{"formula": "La0.8Zr0.2O1.6 on a GaN substrate", "xc": "ML-r²SCAN with hybrid band edges", "remark": "a learned potential made the glass; this method failed a lab check", "electron barrier [eV]": 1.75}
{"formula": "tetragonal K3UO2F5", "sg": "I41/a", "xc": "ML-DFT (r2SCAN)", "predicted band gap [eV]": 2.99}
{"formula": "orthorhombic Y5Sc5Si6", "sg": "Amm2", "case": "(001) surface", "xc": "ML-DFT (r2SCAN)", "work function [eV]": 2.89}
{"formula": "cubic ordered Ba0.25Sr0.75Te", "sg": "Pm-3m", "case": "(110) surface", "xc": "ML-r²SCAN+rVV10", "surface energy [J/m²]": 0.60}
{"formula": "Ti(0001) (P63/mmc)/CsN3(100) (I4/mcm)", "xc": "ML-r²SCAN+rVV10 with HSE06 band edges", "remark": "this method failed a lab check", "electron barrier [eV]": 1.65}
{"formula": "Mn2CuBe2Al", "sg": "P4/mmm", "xc": "ML-DFT (r2SCAN)", "bulk modulus [GPa]": 111}
{"formula": "TiRh3–Ga2AsSb(110) interface", "xc": "ML-r²SCAN with HSE06 band edges", "remark": "this method failed a lab check", "electron barrier [eV]": 0.18}
{"formula": "monoclinic Tm2CuY4O10", "sg": "P21/c", "xc": "ML-DFT (r2SCAN)", "remark": "4f levels left out", "predicted band gap [eV]": 1.26}
{"formula": "monoclinic Ca7YCo2O12", "sg": "Pc", "xc": "ML-r²SCAN+U and HSE06", "static permittivity": 16.1}
{"formula": "Zn8OSe7", "sg": "F-43m", "case": "Zn migration by the vacancy mechanism, charge: 2, path: the easiest", "xc": "ML-HSE06 on a learned potential's paths", "migration barrier [eV]": 0.95}
{"formula": "monoclinic KCoC6O6N3·4H2O", "sg": "P2/c", "xc": "ML-hybrid DFT (HSE06)", "predicted band gap [eV]": 3.32}
{"formula": "ScZn7Ga16", "sg": "I4/mmm", "xc": "ML-DFT (r2SCAN)", "shear modulus [GPa]": 20.8}
{"formula": "tetragonal IrPb3S4O12", "sg": "P42/mmc", "xc": "ML-HSE06, on the structure from r²SCAN+rVV10", "electronic permittivity in HSE06": 3.92}
{"formula": "hexagonal V2Ge2N", "sg": "P63/mmc", "xc": "ML-DFT (r2SCAN)", "shear modulus [GPa]": 79}
{"formula": "monolayer PdS2 on NiSi2(110)", "xc": "ML-r²SCAN+rVV10", "unrelaxed work of separation [J/m²]": 0.71}
{"formula": "rhombohedral NaZn2PS", "sg": "R3m", "xc": "ML-DFT (r2SCAN)", "electronic permittivity by r2SCAN": 6.67}
{"formula": "monoclinic Tl2TcBr4Cl2", "sg": "C2/m", "xc": "ML-hybrid DFT (HSE06)", "predicted band gap [eV]": 2.38}
{"formula": "K0.5Ag0.5NbO3/KNbO3 heterojunction, coherently strained to (001)-oriented Ca0.5Pb0.5Sn0.5Ti0.5O3", "xc": "an ML model of a dielectric-dependent hybrid + SOC", "remark": "this method failed a lab check", "hole barrier from the first layer into the second [eV]": 0.35}
{"formula": "amorphous Si33Co31Al25W11 oxide", "xc": "ML-r²SCAN with HSE06's shift", "remark": "a learned potential made the glass; this method failed a lab check", "predicted Tauc gap [eV]": 4.38}
{"formula": "glassy Si29.2Sr5.2Y2.6O54.2N8.8", "xc": "ML-hybrid DFT (HSE06)", "remark": "a learned potential made the glass", "predicted gap with tail states [eV]": 4.77}
{"formula": "orthorhombic CaTiV2O8", "sg": "Fmmm", "xc": "ML-DFT (r2SCAN)", "hole mass [m_e]": 2.76}
{"formula": "YZn3–Si(001) interface", "xc": "ML-DFT (r2SCAN)", "interface energy [J/m²]": 0.57}
{"formula": "cubic Cs2YPuO6", "sg": "Fm-3m", "xc": "ML-DFT (r2SCAN)", "hole mass [m_e]": 3.21}
{"formula": "In0.1875Ga0.8125As/In0.125Ga0.875As0.625P0.375 heterojunction, coherently strained to (001)-oriented In0.0625Al0.9375P", "xc": "ML-HSE06 + SOC", "remark": "this method failed a lab check", "electron barrier from the first layer into the second [eV]": 0.25}